Output of a DFT surrogate for materials that may not exist (not simulated directly).

crystal & space group & functional & birefringence at 589 nm \\
\hline
Be2Cd2CsAs3 & P4mm & ML-r2SCAN+rVV10 shifted to the HSE06 gap & 0.25 \\
Cs2RuO4 & Pnma & ML-r2SCAN shifted to the HSE06 gap & 0.043 \\
Ra5Sb4 & Cmce & ML-r2SCAN+rVV10 shifted to the HSE06 gap & 0.30 \\
BeCs5Kr3F13 & P4/n & ML-r2SCAN shifted to the HSE06 gap & 0.060 \\
AlScSe3 & P21/c & ML-r2SCAN shifted to the HSE06 gap & 0.158 \\
SrSn(BO3)2 & R-3 & ML-r2SCAN shifted to the HSE06 gap & 0.070 \\
V2SrO2F8 & P-1 & ML-r2SCAN+rVV10 shifted to the HSE06 gap & 0.146 \\
C14H10N4O6 & P21/c & ML-r2SCAN+rVV10 shifted to the HSE06 gap & 0.60 \\
Pd6K8Se13 & R-3m & ML-r2SCAN shifted to the HSE06 gap+SOC & 0.57 \\
Gd4Ag4SeS4O3 & P-1 & ML-r2SCAN+rVV10 shifted to the HSE06 gap & 0.116 \\
OsCs4O4 & I4/m & ML-r2SCAN+rVV10 shifted to the HSE06 gap & 0.217 \\
Mn10H10AuCl5N2 & P4/nmm & ML-r2SCAN+rVV10 shifted to the HSE06 gap & 0.051 \\
Bi3VO7 & P-1 & ML-r2SCAN shifted to the HSE06 gap & 0.074 \\
C16H14Cl2Fe4OZn & P-1 & ML-r2SCAN+rVV10 shifted to the HSE06 gap & 0.150 \\
W3NaO9F & Cc & ML-r2SCAN shifted to the HSE06 gap & 0.149 \\
InSc3Ca4Na4F24 & I4/mmm & ML-r2SCAN shifted to the HSE06 gap & 0.0042 \\